Estimates for ideal, clean interfaces

formula; method; remark; work of separation [J/m²]
tetragonal Mo₂B(211)/rhombohedral Cs₂O(0001) interface; estimated r2SCAN+rVV10; this method failed a lab check: work of separation; 0.63
cubic Cu(110)/orthorhombic PtGe₂(010) interface; estimated r2SCAN+rVV10; -; 2.55